Approximate values from a learned model (not first-principles results):

Calculations on Bi4GeSe7 [P-3m1] with ML-DFT-r2SCAN yield a m_e* of 0.214 mₑ.

With ML-r2SCAN with HSE06 band edges, we obtain for a Cr3Ge/6H-SiC(0001) Schottky junction (remark: this method failed a lab check) an n-type Schottky barrier height of 0.88 eV.

Calculations on the Fe5Cu6SnGe3(112) surface [P4/mmm] with ML-DFT-r2SCAN yield a surface energy σ of 1.28 J m⁻².

With ML-r2SCAN+rVV10, we obtain for CsTa(PO4)2 [P-3] a B_0 of 31.1 GPa.

Calculations on Sc5Ga3 [P63/mcm] with ML-r2SCAN, from the Fermi surface yield a mean plasma frequency of 1.74 eV.

Calculations on Ge20Sb23Se57 glass with ML-r2SCAN+rVV10 (remark: a learned potential made the glass) yield a formation energy E_f of -0.16 eV atom⁻¹.

With ML-DFT-r2SCAN, we obtain for Lu4Ge3Pb3Se12 [Ama2] a B_0 of 38.4 GPa.

Calculations on ScRu on GaP(001) with ML-DFT-r2SCAN yield an interfacial energy γ of -0.58 J m⁻².